Values estimated by a neural network for materials that may not exist.

Compound & Theory & Remark & Work of separation [J/m²] \\
\hline
P-3c1 Mg4Ta2O9(0001) grown on Im-3m W(111), lattice match 4 & ML-r2SCAN+rVV10 & this method failed a lab check & 2.05 \\